compound	space group	system	functional	remark	result
Er3Si5 on AlN(10-10)	-	-	ML-DFT (r2SCAN)	-	interface energy per unit area 1.33 J m⁻²
C30H22F10N2O4	P-1	-	ML-r2SCAN+rVV10	without LO-TO splitting	maximum zone-center phonon frequency (no LO-TO splitting) 3130 1/cm
MgRuNbO6	P42nm	(110) surface	an ML model of the study of adsorption in HSE06+D4 (starting from r2SCAN's structures)	-	energy of adsorption of oxygen from D4-corrected HSE06 2.73 eV
BiK$_{2}$Rb$_{4}$Sb	P$\bar{6}$m2	temperature: 300	ML-r2SCAN+rVV10	-	κ$_{L}$ (avg., isotopically pure, 300 K, r2SCAN-BTE) 0.44 W/m-K
ZnSe/InGaAs (87.5% In) interface, strained to ZnTe (001)	-	-	ML-HSE06 with spin–orbit coupling	this method failed a lab check	VBO (ZnSe − In$_{0.875}$Ga$_{0.125}$As) -0.58 eV
Ti$_{2}$AlC/ZnO(0001) contact	-	-	ML-r2SCAN with HSE06 band edges	this method failed a lab check	E$_{c}$ − E$_{F}$ at the interface -0.58 eV
BiRhF6	R-3	-	ML-DFT (r2SCAN)	-	electron effective mass 1.49 m_0
P$_{9}$H$_{4}$S$_{4}$	C2/c	-	ML-r2SCAN+rVV10	-	electron effective mass 1.86 m_0
melt-quenched amorphous Ti$_{0.52}$Zr$_{0.48}$ (1.864 g/cc)	-	-	ML-r2SCAN+rVV10	a learned potential made the glass	Young's modulus E 68 GPa
Nb$_{3}$YB$_{7}$	P4mm	-	ML-DFT (r2SCAN)	-	bulk modulus B 239 GPa
Rb6Si10O23	Amm2	-	ML-DFT (r2SCAN)	-	κ$_{L}$ (avg., isotopically pure, 300 K, r2SCAN-BTE) 1.01 W/m-K
InGeAs	Imm2	(101) surface	ML-r2SCAN+rVV10	-	ionization energy 4.78 eV
Hf$_{5}$ZrSr$_{24}$O$_{36}$	P$\bar{3}$	(0001) face	ML-DFT (r2SCAN)	-	ionization energy 3.73 eV
amorphous SiO2/HfO2 with an oxide layer of 50% Ac and 50% Yb	-	-	ML-DFT (r2SCAN)	a learned potential made the glass; this method failed a lab check; the HfO2 is largely crystalline	ΔV$_{th}$ -0.468 V
ordered ZnSe$_{0.875}$S$_{0.125}$	F$\bar{4}$3m	sulfur-site lanthanum (LaS)	an ML model of the study of a defect (r2SCAN, against HSE06's band edges)	further charges may be stable	defect formation energy at mid-gap under the most favorable growth conditions 2.85 eV
a-SiO$_{2}$/a-HfO$_{2}$ (oxide layer: 75% In + 25% Tc)	-	-	ML-DFT (r2SCAN)	a learned potential made the glass; this method failed a lab check; the HfO2 is largely crystalline	ΔV$_{th}$ -0.157 V
Ge$_{4}$Te$_{3}$O	P2/c	(011) face	ML-r2SCAN+rVV10	-	surface formation energy 0.30 J m⁻²
AlAsSb (12.5% Sb)/Al$_{0.875}$Ga$_{0.125}$As$_{0.1875}$Sb$_{0.8125}$ interface, strained to In$_{0.625}$Al$_{0.375}$As (001)	-	-	ML-HSE06 with spin–orbit coupling	this method failed a lab check	VBO (AlAs$_{0.875}$Sb$_{0.125}$ − Al$_{0.875}$Ga$_{0.125}$As$_{0.1875}$Sb$_{0.8125}$) -0.54 eV
α-bismuth tantalate	-	hydrogen interstitial defect (H$_{\mathrm{i}}$)	an ML model of the study of a defect (r2SCAN, against HSE06's band edges)	further charges may be stable	defect formation energy at mid-gap under the most favorable growth conditions 0.17 eV
BiHgAsO	P4/nmm	(111) surface	ML-DFT (r2SCAN)	-	surface formation energy 0.28 J m⁻²
CoGa3 on Si(001), with segregated Al	-	-	ML-DFT (r2SCAN)	-	interface energy per unit area 0.79 J m⁻²
AlP/In$_{0.875}$Al$_{0.125}$As$_{0.6875}$P$_{0.3125}$ interface, strained to GaAs (001)	-	-	ML-HSE06 with spin–orbit coupling	this method failed a lab check	CBO (In$_{0.875}$Al$_{0.125}$As$_{0.6875}$P$_{0.3125}$ − AlP) 0.00 eV
Sn$_{2}$Cu$_{4}$La	Pnma	-	ML-DFT (r2SCAN)	-	bulk modulus B 95 GPa
HgCdSe (62.5% Hg)/In$_{0.25}$Al$_{0.75}$As$_{0.5625}$Sb$_{0.4375}$ interface, strained to InP (001)	-	-	ML-HSE06 with spin–orbit coupling	this method failed a lab check	VBO (Hg$_{0.625}$Cd$_{0.375}$Se − In$_{0.25}$Al$_{0.75}$As$_{0.5625}$Sb$_{0.4375}$) -0.38 eV
vanadium(III) oxychloride	Pmmn	-	ML-r2SCAN+U+rVV10 and HSE06	-	static k value 7.6
CsAsBrF$_{3}$	P$\bar{1}$	absolute temperature 300 K	ML-DFT (r2SCAN)	-	lattice thermal conductivity without isotope scattering 0.49 W/m-K
CoNbO4	Pnc2	-	ML-DFT (r2SCAN)	-	hole eff. mass 4.2 m_0
DyCoO3	Pnma	-	ML-hybrid DFT (HSE06)	4f levels left out	predicted energy band gap 3.23 eV
Y$_{3}$Si–a-ZrO$_{2}$ interface	-	-	ML-DFT (r2SCAN)	a learned potential made the glass	unrelaxed W$_{sep}$ 4.37 J m⁻²
ordered CdSe$_{0.5}$S$_{0.5}$	P3m1	cadmium-site iron (FeCd)	ML-hybrid DFT (HSE06)	further charges may be stable	transition level ε(+/0) measured from the VBM 0.61 eV
In0.3125Ga0.6875As/GaAs on AlAs0.5Sb0.5(001)	-	-	ML-HSE06 with spin–orbit coupling	this method failed a lab check	VBO (In$_{0.3125}$Ga$_{0.6875}$As − GaAs) -0.09 eV
Ni$_{5}$Mn$_{3}$	I4/mmm	Ni_Mn + Mn_Ni antisite pair, charge: 0	ML-DFT (r2SCAN)	-	E$_{f}$ (close antisite pair) 0.13 eV